# Output of a DFT surrogate for known or invented materials

Q: What does ML-DD-RSH-CAM give for a Mn-on-Y substitution in YOF (R-3m) (remark: further charges may be stable)?
A: The ε(+/0) − E_v is 2.15 eV.

Q: What does ML-r2SCAN, quasi-harmonic to first order give for La4InSi (P21/m)?
A: The r²SCAN orientation-averaged coefficient of linear thermal expansion at room temperature is 10.7 ppm/°C.

Task: estimate the ML-r2SCAN+rVV10 with HSE06 band edges result for Nb on Ti's site in Ba3TiS5 (I4/mcm) (in the growth that favours it most) (remark: further charges may be stable).
Answer: defect formation energy E^f for a mid-gap Fermi level 0.29 eV

Q: What does ML-r2SCAN+rVV10 give for cubic indium phosphide (110) with an orthorhombic strontium metavanadate (001) overlayer (remark: this method failed a lab check)?
A: The work of separation per unit area is 0.45 J/m^2.

Task: estimate the ML-r2SCAN+rVV10 result for the Co(OLi)2 homobilayer (remark: this method failed a lab check).
Answer: separation energy per unit area 0.401 J/m^2

Task: estimate the ML-HSE06 on a learned potential's paths result for Cd_i diffusion in CdMgSe2 (P-4m2) (ion charge: 2, path: the easiest).
Answer: migration energy ΔE_m 0.55 eV

Q: What does an ML model of a learned potential give for a-Ga23Si14As30Te16S17?
A: The mass per unit volume is 4.21 g cm⁻³.

Task: estimate the ML-r2SCAN result for Ta10Si6Mo3W4 (I4/mmm) (remark: without LO-TO splitting).
Answer: highest Γ-point phonon frequency 389 cm-1